compound, symmetry, functional, remark, result
TiAl(110)/BaAl2O4(0001) interface, -, ML-r²SCAN+rVV10 with HSE06 band edges, this method failed a lab check, Ec − EF at the interface 1.22 eV
AgNb2Br11, Im-3, ML-r2SCAN meta-GGA, -, formation enthalpy -0.88 eV/atom
"GaP/GaAsP (P content 56.25%) interface, pseudomorphic on GaAs(001)", -, ML-HSE06 + spin-orbit coupling, this method failed a lab check, CBM of the second layer relative to the first layer 0.24 eV
1L-GaSe on a Pt3Sn(111) electrode, -, ML-r²SCAN+rVV10 with HSE06 band edges, this method failed a lab check, Ec − EF at the interface 1.11 eV
Pnma TaVO5(101) on P4/nmm PbClF(001), -, ML-r²SCAN+rVV10, this method failed a lab check, work of separation (WoS) 0.34 J m-2
bilayer of CrOF, -, ML-r²SCAN+rVV10, this method failed a lab check, reversible work of separation per unit interface area 0.346 J m-2
Rb2NpTiS4, P2/m, ML-r2SCAN meta-GGA, -, effective hole mass 1.57 m_e
"melt-quenched amorphous Hf–Ti–La–O (27 at.% Hf, 4.1 at.% Ti, 2.7 at.% La and 66.2 at.% O)", -, ML-r2SCAN meta-GGA, a learned potential made the glass, static dielectric constant 20.5